Estimates for ideal, clean interfaces

Formula, Functional, Work of separation [J/m²]
tetragonal Zr2Ni (101)/orthorhombic Ta5B6 (010) junction, ML-r2SCAN+rVV10, 4.78